Crystal  Symmetry  System  Method  Remark  (+/0) charge transition level above the VBM [eV]
Ac2NSBr  C2/m  N_Ac  ML-r2SCAN with HSE06 band edges  further charges may be stable  1.0
sodium nickel hydride (Na2NiH6)  P1  Pm_Na  ML-r2SCAN with HSE06 band edges  further charges may be stable; 4f levels left out  3.3
Na2ZnTiS4  I-4  interstitial S  ML-hybrid DFT (HSE06)  further charges may be stable  0.5
Ca5Ga2Sb6  Pbam  In on Sb's site  ML-r2SCAN+rVV10 with HSE06 band edges  further charges may be stable  0.0
Si8H12Br2O4  P2_1/c  Va_H  ML-DD-RSH-CAM  further charges may be stable  2.9
Al2CS  P-4m2  P on C's site  ML-r2SCAN with HSE06 band edges  further charges may be stable  1.1
indium titanium oxide (In2TiO5)  Pnma  Sr_In  ML-hybrid DFT (HSE06)  further charges may be stable  0.7
Ca3BN3  P4/mmm  S_N  ML-r2SCAN with HSE06 band edges  further charges may be stable  1.3
HgCd2Te2Se  Cmc2_1  Rh_Cd  ML-r2SCAN+rVV10 with HSE06 band edges  further charges may be stable  0.3
lanthanum dysprosium oxide (La3DyO6)  R-3  Va_O  ML-hybrid DFT (HSE06)  further charges may be stable; 4f levels left out  4.3
GaSiAsO5  C2/c  Va_Si  ML-hybrid DFT (HSE06)  further charges may be stable  1.3
Mg2P2O7  C2/m  F_O  ML-r2SCAN with HSE06 band edges  further charges may be stable  4.7
ordered In0.75Ga0.25As  P-43m  Va_In  ML-hybrid DFT (HSE06)  further charges may be stable  0.6
Ca4SiN4  P21/c  Sb on Si's site  ML-DD-RSH-CAM  further charges may be stable  2.8
rubidium cadmium chloride (RbCdCl3)  Pnma  Sc_Cd  ML-hybrid DFT (HSE06)  further charges may be stable  4.1
Li2BiSbSe2S2  R-3m  Br_Se  ML-r2SCAN+rVV10 with HSE06 band edges  further charges may be stable  1.3